Compound & Symmetry & Functional & Enthalpy of formation [eV per atom] \\
\hline
NH4RhBeAs2O8(OH) & P2_1/c & ML-r2SCAN+U & -1.33 \\
CaNi2Al2 intermetallic & P2_1/m & ML-r2SCAN & -0.43 \\